Calculated results with some random noise added

Calculations on diffusion of interstitial Ta in tetragonal tin monoxide (P4/nmm) (doubly positive, unpaired electrons: 1) with approximate r2SCAN (remark: r2SCAN's barrier changed by +0.33 eV from the smaller supercell to the larger, so it may not be converged in the cell's size; In r2SCAN a form with the displaced host atom further from the guest, or the host further rearranged, lies up to 0.5 eV below the lowest compact form) yield an Em in the (0 0 1) plane of 1.64 eV.
Calculations on F migration by the interstitial mechanism in Si2N2O (Cmc21) (orthorhombic, charge -1) with approximate HSE06 yield an Em along [0 0 1] of 0.58 eV.
Calculations on Ca migration by the interstitial mechanism in ZrSiO4 (I41/amd) (zircon-type, charge +2) with approximate r2SCAN yield an Em along [0 0 1] of 0.46 eV.
With approximate HSE06, we obtain for Li migration by the interstitial mechanism in SiGe (F-43m) (ordered zinc-blende, charge +1) a migration barrier in all three dimensions of 0.64 eV.
With approximate r2SCAN, we obtain for diffusion of interstitial O in hexagonal boron nitride (P6_3/mmc) (doubly negative) an Em in the (0 0 1) plane of 0.47 eV.
Calculations on diffusion of interstitial Mo in 4H-silicon carbide (P6_3mc) (net charge 0) with approximate r2SCAN (remark: The lowest form's or the saddle's largest moves, in the smaller cell and then in HSE06, add up to over 0.8 Å, so HSE06's value is less sure; If the spin changes on the way, to 2 unpaired electrons, the barrier in r2SCAN could be as low as 3.34 eV) yield an Em in the (0 0 1) plane of 3.13 eV.
With approximate r2SCAN, we obtain for diffusion of interstitial F in anatase titanium dioxide (I4_1/amd) (singly negative) a migration barrier in all three dimensions of 0.38 eV.
With approximate HSE06, we obtain for diffusion of interstitial Na in hexagonal lanthanum oxide (P-3m1) (singly positive) an Em in the (0 0 1) plane of 1.6 eV.
With approximate r2SCAN, we obtain for vacancy-mediated Pd diffusion on the Co sublattice in hcp cobalt (P6_3/mmc) a migration barrier in all three dimensions of 1.3 eV.
Calculations on diffusion of interstitial Ta in diamond-cubic germanium (Fd-3m) (doubly positive, unpaired electrons: 3) with approximate r2SCAN yield a migration barrier in all three dimensions of 0.93 eV.
With approximate r2SCAN, we obtain for diffusion of interstitial H in rhombohedral lanthanum aluminate (R-3c) (singly positive) a migration barrier in all three dimensions of 0.12 eV.
Calculations on vacancy-mediated Ca diffusion on the Al sublattice in θ-alumina (C2/m) (net charge -4) with approximate r2SCAN (remark: r2SCAN's barrier changed by +0.33 eV from the smaller supercell to the larger, so it may not be converged in the cell's size) yield an Em along [0 1 0] of 2.58 eV.
Calculations on Zr migration by the vacancy mechanism in HfO2 (P21/c) (monoclinic, on Hf's site, paired with a vacancy of Hf, charge -4) with approximate r2SCAN yield an Em along [0 0 1] of 3.26 eV.
With approximate HSE06, we obtain for N migration by the interstitial mechanism in CaF2 (Fm-3m) (fluorite-type, charge +1, unpaired electrons: 2) a migration barrier in all three dimensions of 1.21 eV.
Calculations on Ag migration by the interstitial mechanism in InP (F-43m) (zinc-blende, charge +1) with approximate r2SCAN yield a migration barrier in all three dimensions of 0.31 eV.
With approximate r2SCAN, we obtain for Zn migration by the vacancy mechanism in Ni (Fm-3m) (fcc, on Ni's site, paired with a vacancy of Ni) a migration barrier in all three dimensions of 0.81 eV.
With approximate HSE06, we obtain for diffusion of interstitial Ca in rhombohedral lithium tantalate (R3c) (doubly positive) (remark: In r2SCAN the search met a form with two or more host atoms on other elements' sites, 3.2 eV under the path's top) a migration barrier in all three dimensions of 4.51 eV.
Calculations on diffusion of interstitial Cl in zinc-blende boron arsenide (F-43m) (singly negative) with approximate r2SCAN yield a migration barrier in all three dimensions of 1.61 eV.
With approximate r2SCAN, we obtain for vacancy-mediated Mg diffusion on the Ga sublattice in zinc-blende gallium arsenide (F-43m) (net charge -4) (remark: The guest and the vacancy have formal charges of one sign, so they may repel, and be kept together only by the definition; In r2SCAN a form with the empty site further from the guest, or the host further rearranged, lies up to 0.2 eV below the lowest compact form; The r2SCAN search in 216 sites also met a path whose top is at only about 1.8 eV) a migration barrier in all three dimensions of 1.67 eV.
With approximate r2SCAN, we obtain for diffusion of interstitial Cl in rutile tin dioxide (P4_2/mnm) (singly positive) an Em along [0 0 1] of 0.99 eV.
Calculations on diffusion of interstitial Hf in bixbyite yttrium oxide (Ia-3) (net charge +4) with approximate HSE06 (remark: r2SCAN's barrier changed by -0.49 eV from the smaller supercell to the larger, so it may not be converged in the cell's size; In r2SCAN a form with the displaced host atom further from the guest, or the host further rearranged, lies up to 0.4 eV below the lowest compact form) yield a migration barrier in all three dimensions of 1.58 eV.
Calculations on diffusion of interstitial Ge in zinc-blende cadmium telluride (F-43m) (doubly positive) with approximate HSE06 yield a migration barrier in all three dimensions of 0.88 eV.
Calculations on Sn migration by the vacancy mechanism in Au (Fm-3m) (fcc, on Au's site, paired with a vacancy of Au) with approximate r2SCAN yield a migration barrier in all three dimensions of 0.39 eV.
With approximate r2SCAN, we obtain for diffusion of interstitial F in ordered crystalline IGZO (P2/m) (singly negative) an Em along [0 1 0] of 1.05 eV.
With approximate HSE06, we obtain for N migration by the interstitial mechanism in WS2 (P63/mmc) (bulk 2H, charge -1) an Em in the (0 0 1) plane of 3.01 eV.
Calculations on diffusion of interstitial As in cuprite cuprous oxide (Pn-3m) (singly positive) with approximate r2SCAN (remark: The lowest form's or the saddle's largest moves, in the smaller cell and then in HSE06, add up to over 0.8 Å, so HSE06's value is less sure) yield a migration barrier in all three dimensions of 0.97 eV.
With approximate r2SCAN, we obtain for diffusion of interstitial As in bulk 2H-molybdenum disulfide (P6_3/mmc) (singly positive, unpaired electrons: 2) (remark: r2SCAN's barrier changed by -0.21 eV from the smaller supercell to the larger, so it may not be converged in the cell's size; If the spin changes on the way, to 0 unpaired electrons, the barrier in r2SCAN could be as low as 0.26 eV; If the spin changes on the way, to 0 unpaired electrons, the barrier in HSE06 could be as low as 0.18 eV) an Em in the (0 0 1) plane of 0.34 eV.
Calculations on vacancy-mediated Ti diffusion on the Ta sublattice in WC-type tantalum nitride (P-6m2) with approximate r2SCAN yield an Em in the (0 0 1) plane of 3.42 eV.
Calculations on In migration by the vacancy mechanism in TiC (Fm-3m) (rock-salt, on Ti's site, paired with a vacancy of Ti) with approximate r2SCAN (remark: The search reached its limit of time before it had tried every likely hop, so a lower path is likelier than usual; The C atoms round a vacancy of Ti can bond to each other in many ways, of which a search meets only some) yield a migration barrier in all three dimensions of 5.81 eV.
With approximate r2SCAN, we obtain for diffusion of interstitial Li in ordered ferroelectric HZO (Pc) (singly positive) an Em along [1 0 0] of 1.21 eV.
With approximate r2SCAN, we obtain for vacancy-mediated W diffusion on the Ti sublattice in C54 titanium disilicide (Fddd) (remark: In r2SCAN the search met a form with two or more host atoms on other elements' sites, 1.3 eV under the path's top) a migration barrier in all three dimensions of 4.94 eV.
With approximate r2SCAN, we obtain for Ru migration by the interstitial mechanism in YF3 (Pnma) (orthorhombic, charge +1, unpaired electrons: 1) an Em along [0 1 0] of 1.91 eV.